Estimates, from a fitted model

For each compound: ML-estimated static dielectric constant; ML-estimated thermal conductivity [W/(m K)]; ML-estimated Youngs modulus [GPa]; ML-estimated band gap energy [eV]; ML-estimated highest phonon frequency [THz]
Ba3CrO6 is 16, 1.61, 49.2, 1.52, 27.4
Mg4SmB3O10 is 9, 2.99, 163, 6.27, 40.3
AgBiMoTeO8 is 26, 1.07, 88, 2.60, 26.9
EuTiVO6 is 20, 3.09, 144, 2.86, 27.4
Cs4TbPr2Co2O11 is 13, 1.24, 66, 1.66, 21.8
Sr2La3LuNb2O13 is 31, 1.06, 165, 3.88, 24.1
CrCoSeO6 is 10, 3.65, 116, 2.01, 26.6
Co2Ru2O7 is 20, 7.1, 183, 0.40, 20.6